Machine-learning estimates (not simulated directly):

At the ML-r²SCAN+rVV10 level, amorphous Si-Hf-Li-O (cation ratio Si:Hf:Li = 58:26:16) (remark: a learned potential made the glass) shows a mass density of 4.12 g/cm³. According to ML-r²SCAN+rVV10, amorphous Si42N38Y20 oxide (remark: a learned potential made the glass) has a mass density of 3.35 g/cm³. At the ML-r²SCAN+rVV10 level, amorphous Ti77Ta13Ge10 oxide (remark: a learned potential made the glass) shows a mass density of 4.61 g/cm³. According to ML-r²SCAN, amorphous aluminum-titanium-oxygen (14 at.% Al, 13 at.% Ti and 73 at.% O) (remark: a learned potential made the glass) has a mass density of 3.59 g/cm³.